# Values estimated by a neural network for known or invented materials (not simulated directly)

1. monoclinic BaHf3Th6 (310) surface (space group C2/m): ML-r2SCAN+rVV10 surface energy 1.07 J/m2
2. CaCu3O4 (space group P2/m), (110) surface: ML-r2SCAN surface energy 1.04 J/m2
3. orthorhombic Sr2BeSb2 (210) surface (space group Pnma): ML-r2SCAN+rVV10 surface energy 0.65 J/m2
4. tetragonal ordered InSb0.5P0.5 (001) surface (space group P-4m2): ML-r2SCAN surface energy 0.64 J/m2
5. monoclinic Mn2TeO5 (10-2) surface (space group C2/c): ML-r2SCAN surface energy 0.70 J/m2
6. monoclinic Al5Co10Ni3 (20-1) surface (space group Cm): ML-r2SCAN surface energy 2.29 J/m2
7. trigonal CaMg3Te4 (01-12) surface (space group P-3m1): ML-r2SCAN+rVV10 surface energy 0.45 J/m2
8. monoclinic Sr4Sn11TaO16 (111) surface (space group Pm): ML-r2SCAN surface energy 0.41 J/m2
9. tetragonal boron arsenide (001) surface (space group P42/mnm): ML-r2SCAN surface energy 1.04 J/m2
10. orthorhombic Er5As4Se (010) surface (space group Immm): ML-r2SCAN+rVV10 surface energy 0.91 J/m2
11. monoclinic Ca5Ga2SnN6 (20-1) surface (space group P21): ML-r2SCAN surface energy 0.96 J/m2
12. hexagonal Er2CoGa3 (0001) surface (space group P63/mmc): ML-r2SCAN surface energy 1.52 J/m2